Crystal & Space group & Method & Remark & Result \\
\hline
Mg₂Sc₆Co₁₂Ge₃As & P6/mmm & ML-r²SCAN & - & plasma frequency 1.9 eV \\
melt-quenched amorphous (HfO₂)₀.₄₁(SiO₂)₀.₃₅(ZrO₂)₀.₂₄ & - & ML-r²SCAN & a learned potential made the glass & εs 13 \\